Approximate values from a learned model for materials that may not exist (not calculations).

Calculations on the junction between Si0.40625Ge0.59375 and Si0.875Ge0.125 on a (001) Ge substrate with ML-HSE06 + SOC (remark: this method failed a lab check) yield a ΔE_v (Si0.40625Ge0.59375 relative to Si0.875Ge0.125) of 0.22 eV.

Calculations on In0.5Al0.3125Ga0.1875As/InAs0.6875P0.3125 on InP(001) with ML-HSE06 + SOC (remark: this method failed a lab check) yield a ΔE_v (In0.5Al0.3125Ga0.1875As relative to InAs0.6875P0.3125) of -0.14 eV.

Calculations on the junction between Si0.6875Ge0.3125 and Si0.9375Ge0.0625 on a (001) Si0.125Ge0.875 substrate with ML-HSE06 + SOC (remark: this method failed a lab check) yield a ΔE_v (Si0.6875Ge0.3125 relative to Si0.9375Ge0.0625) of 0.11 eV.

Calculations on the junction between In0.25Ga0.75As and In0.25Al0.75As on a (001) InP substrate with ML-HSE06 + SOC (remark: this method failed a lab check) yield a ΔE_v (In0.25Ga0.75As relative to In0.25Al0.75As) of 0.42 eV.

Calculations on the junction between GaAs0.25Sb0.75 and In0.3125Al0.6875As0.9375Sb0.0625 on a (001) GaAs substrate with ML-HSE06 + SOC (remark: this method failed a lab check) yield a ΔE_v (GaAs0.25Sb0.75 relative to In0.3125Al0.6875As0.9375Sb0.0625) of 1.03 eV.

With ML-HSE06 + SOC, we obtain for the junction between Zn0.75Mg0.25S0.4375Se0.5625 and In0.5625Ga0.4375P on a (001) GaAs substrate (remark: this method failed a lab check) a ΔE_v (Zn0.75Mg0.25S0.4375Se0.5625 relative to In0.5625Ga0.4375P) of -0.85 eV.

With ML-HSE06 + SOC, we obtain for the junction between GaAs0.9375P0.0625 and Al0.6875Ga0.3125As on a (001) GaSb substrate (remark: this method failed a lab check) a ΔE_v (GaAs0.9375P0.0625 relative to Al0.6875Ga0.3125As) of 0.36 eV.

With ML-HSE06 + SOC, we obtain for Si/GaAs0.9375Sb0.0625 on Si(001) (remark: this method failed a lab check) a ΔE_v (Si relative to GaAs0.9375Sb0.0625) of -0.64 eV.